According to ML-r2SCAN+rVV10, Mo(110) on BaWO4(001) (scheelite structure) (remark: this method failed a lab check) has a work of separation W_sep of 1.3 J/m2. According to ML-hybrid DFT (HSE06), MgScGa3O7 [C2/c, #15] has a high-frequency relative permittivity of 3.3. According to ML-r2SCAN+rVV10, InBiO3 [Pnma] has a formation energy of -1.6 eV/atom. According to ML-DD-RSH-CAM, the H interstitial in Ca3SiO [Pnma, #62] (remark: further charges may be stable) has a donor level (+/0) above E_v of 0.5 eV. At the ML-r2SCAN+rVV10 level, the neutral Cs vacancy in Cs3TlW2S8 [Pmc21, #26] (Cs-rich) shows a formation energy E_f of 4.3 eV. According to ML-DFT (r2SCAN), Sc4MoSi3 [I4/mcm, #140] has a ħω_p of 1.9 eV. At the ML-r2SCAN+rVV10 with HSE06 band edges level, rhombohedral Sb2Te2Se(0001) with an orthorhombic InI(111) overlayer shows an E_v(InI) - E_v(Sb2Te2Se) of 0.1 eV. At the ML-r2SCAN with HSE06 band edges level, BP(001) with an YSn3 overlayer (remark: this method failed a lab check) shows an n-type Schottky barrier of 0.9 eV. At the ML-r2SCAN+rVV10 level, Hf24.6Si10O57.5N7.8 glass (remark: a learned potential made the glass) shows an E of 130 GPa. At the ML-DFT (r2SCAN) level, NbH2 on ZnTe(110) shows an interfacial energy γ of 1.2 J/m2. At the ML-r2SCAN+U and HSE06 level, InCaPaO6 [P42nm, #102] shows a static ε_r of 14. At the ML-DFT (r2SCAN) level, Se-Sb-Ge-Te glass (29 at.% Sb, 19 at.% Ge and 17 at.% Te, balance Se) (remark: a learned potential made the glass) shows a dielectric constant κ (static) of 28.